{"compound": "Na5AlSiTe6", "space_group": "P1", "method": "ML-r²SCAN+rVV10", "conduction-band effective mass [m_0]": 0.78}
{"compound": "SrCaCuO2I2", "space_group": "P4nc", "method": "ML-r²SCAN+U", "conduction-band effective mass [m_0]": 1.45}
{"compound": "AgB6C", "space_group": "Amm2", "method": "ML-r²SCAN", "conduction-band effective mass [m_0]": 0.40}
{"compound": "Zr3Sc6MoO17", "space_group": "P2_12_12", "method": "ML-r²SCAN", "conduction-band effective mass [m_0]": 8.3}